Within ML-r2SCAN+rVV10, La15Ag12PbF4 [I4, #79] is found to have a bulk modulus of 58 GPa.